{"compound": "Rb4Hf5S12", "space_group": "P-3m1", "method": "ML-r²SCAN+SOC", "VB spin splitting [meV]": 0.00}
{"compound": "Ra3Sc4O9", "space_group": "R3", "method": "ML-r²SCAN", "electron mass m* in the basal (ab) plane [mₑ]": 1.01}